Predictions of a model fitted to DFT.

ML-r²SCAN gives amorphous Ta50Ga27Ti17Nb6 oxide (remark: a learned potential made the glass) an εs of 17.0.